Estimated by a model fitted to DFT

[estimated r2SCAN+rVV10] film of cubic YbHg(110) on rhombohedral Ga2O3(01-12) (remark: this method failed a lab check: work of separation): work of separation (WoS) = 2.1 J/m2
[estimated r2SCAN+rVV10] film of hexagonal TlInS2(0001) on orthorhombic Pb3O4(110): work of separation (WoS) = 0.29 J/m2
[estimated r2SCAN+rVV10] film of orthorhombic Ru5Si3(100) on tetragonal Hf5Te4(110): work of separation (WoS) = 2.51 J/m2
[estimated r2SCAN+rVV10] film of hexagonal Ho(0001) on hexagonal YB2(10-11): work of separation (WoS) = 2.67 J/m2
[estimated r2SCAN+rVV10] Fe(110) in contact with CrB-structured NbB(010) (remark: this method has passed no lab check, and failed one on pairs that react): interfacial cleavage energy = 4.4 J/m2
[estimated r2SCAN+rVV10] P42/mnm TaO2(110) on Pm-3m SrZrO3(110) (remark: this method failed a lab check: work of separation): work of separation (WoS) = 1.36 J/m2
[estimated r2SCAN+rVV10] Co(0001) in contact with orthorhombic perovskite-structured LaGaO3(120) (remark: this method failed a lab check: a work of adhesion's change between two substrates): interfacial cleavage energy = 1.4 J/m2
[estimated r2SCAN+rVV10] film of bcc Cs(111) on orthorhombic SrSn(010): work of separation (WoS) = 0.24 J/m2
[estimated r2SCAN+rVV10] film of monoclinic ScTaO4(010) on cubic BeS(100): work of separation (WoS) = 2.01 J/m2
[estimated r2SCAN+rVV10] Pnnm CrB4(101) on P63/mmc TaS2(0001): work of separation (WoS) = 1.61 J/m2
[estimated r2SCAN+rVV10] film of cubic LaSn3(110) on TiSi2-type RuAl2(111) (remark: this method failed a lab check: work of separation): work of separation (WoS) = 1.88 J/m2
[estimated r2SCAN+rVV10] film of hexagonal Nb3S4(10-10) on perovskite YScO3(100) (remark: this method failed a lab check: work of separation): work of separation (WoS) = 1.48 J/m2
[estimated r2SCAN+rVV10] P-3m1 Sc2C(01-11) on I41/a SrMoO4(101) (remark: this method failed a lab check: work of separation): work of separation (WoS) = 1.48 J/m2
[estimated r2SCAN+rVV10] film of orthorhombic YGe3(010) on trigonal NiTe2(0001): work of separation (WoS) = 1.79 J/m2
[estimated r2SCAN+rVV10] film of tetragonal Y2BiO2(101) on tetragonal FePt(101): work of separation (WoS) = 1.48 J/m2
[estimated r2SCAN+rVV10] film of cubic ScS(100) on cubic NaF(100) (remark: this method failed a lab check: work of separation): work of separation (WoS) = 0.26 J/m2
[estimated r2SCAN+rVV10] P21/c MoO2(100) on Pm-3m ThRh3(111): work of separation (WoS) = 2.16 J/m2
[estimated r2SCAN+rVV10] Ir(001) in contact with Sc-ended aluminium diboride-structured ScB2(11−21) (remark: this method has passed no lab check, and failed one on pairs that react): interfacial cleavage energy = 4.19 J/m2
[estimated r2SCAN+rVV10] Im-3m Ta(111) on R-3m RbErO2(0001) (remark: this method failed a lab check: work of separation): work of separation (WoS) = 0.4 J/m2
[estimated r2SCAN+rVV10] film of monoclinic TaTe2(20-1) on tetragonal MgF2(100) (remark: this method failed a lab check: work of separation): work of separation (WoS) = 0.21 J/m2
[estimated r2SCAN+rVV10] film of hexagonal La(0001) on orthorhombic ScGe(111): work of separation (WoS) = 2.02 J/m2
[estimated r2SCAN+rVV10] R-3m Y2C(0001) on P63/mmc NiSb(10-11): work of separation (WoS) = 2.71 J/m2
[estimated r2SCAN+rVV10] film of cubic La(100) on tetragonal Co2B(101): work of separation (WoS) = 3.63 J/m2
[estimated r2SCAN+rVV10] film of hexagonal Hf3Al3C5(0001) on B2 TiTc(111): work of separation (WoS) = 3.66 J/m2